Output of a DFT surrogate for materials that may not exist (not simulated directly)

ML-r2SCAN predicts that LaSi2 on Ge(111) has an interface energy of -0.14 J/m². ML-r2SCAN gives PtGe2 on CdTe(001) an interface energy of 0.72 J/m². ML-r2SCAN predicts that the TaRu/InAs(100) metal-semiconductor junction has an interface energy of 0.53 J/m². ML-r2SCAN gives the ZrGe2/InAlP2(001) metal-semiconductor junction an interface energy of -0.08 J/m². ML-r2SCAN gives the PdPb2/CdTe(110) metal-semiconductor junction an interface energy of 0.41 J/m². ML-r2SCAN gives the WIr/InGaP2(001) metal-semiconductor junction an interface energy of 0.87 J/m². ML-r2SCAN predicts that CrB on diamond(001) has an interface energy of 4.69 J/m². ML-r2SCAN predicts that Au5Sn on InP(110) has an interface energy of 0.28 J/m². ML-r2SCAN gives the YAs/AlP(001) metal-semiconductor junction an interface energy of 0.85 J/m². ML-r2SCAN gives Gd3Si5 on ZnO(000-1) an interface energy of -3.69 J/m². ML-r2SCAN predicts that the ZrNi3/CdS(0001) metal-semiconductor junction has an interface energy of 0.11 J/m². ML-r2SCAN gives the V2AlC/AlN(10-10) metal-semiconductor junction an interface energy of 2.21 J/m². ML-r2SCAN predicts that the Ni2Si/ZnS(110) metal-semiconductor junction has an interface energy of 1.66 J/m². ML-r2SCAN predicts that the Ta2Co/AlGaSb2(110) metal-semiconductor junction has an interface energy of 0.83 J/m². ML-r2SCAN gives the ZrVSi/BP(110) metal-semiconductor junction an interface energy of 0.99 J/m². ML-r2SCAN predicts that the TiRe/diamond(110) metal-semiconductor junction has an interface energy of 3.29 J/m².